These calculated values have been blurred a little, so none is exact

compound & space group & case & method & thermodynamic +2/+1 level above the valence band [eV] \\
\hline
monoclinic HfO2 & P21/c & Si_Hf substitutional defect next to interstitial O & approximate HSE06 & 0.69 \\